Estimates for ideal, clean interfaces

We ran estimated r2SCAN+rVV10 on a film of chromium dioxide (101) (P4<sub>2</sub>/mnm) on TaNi<sub>3</sub>(001) (Pmmn) and found that its interfacial work of separation is 3.05 J m⁻².
We ran estimated r2SCAN+rVV10 on a film of xenon(111) (Fm-3m) on indium phosphide (111)B (F-43m) and found that its interfacial work of separation is 0.13 J m⁻².
When a film of lanthanum oxysulfide (01-11) (P-3m1) on barium sulfide (100) (Fm-3m) is calculated with estimated r2SCAN+rVV10, the interfacial work of separation is 0.48 J m⁻².
We ran estimated r2SCAN+rVV10 on a film of tungsten(111) (Im-3m) on TmIn<sub>3</sub>(100) (Pm-3m) and found that its interfacial work of separation is 3.21 J m⁻².
We ran estimated r2SCAN+rVV10 on Pnma Ir3Si4(100) on P3121 GeO2(10-10) (remark: this method failed a lab check: work of separation) and found that its interfacial work of separation is 2.8 J m⁻².
When a film of NbGa<sub>3</sub>(101) (I4/mmm) on molybdenum trioxide (100) (Pnma) is calculated with estimated r2SCAN+rVV10 (remark: this method failed a lab check: work of separation), the interfacial work of separation is 1.5 J m⁻².
We ran estimated r2SCAN+rVV10 on a film of barium hydride (001) (Pnma) on barium orthostannate (001) (I4/mmm) and found that its interfacial work of separation is 0.65 J m⁻².
We ran estimated r2SCAN+rVV10 on P6422 TaSi2(10-10) on Cmcm NiB(111) and found that its interfacial work of separation is 3.49 J m⁻².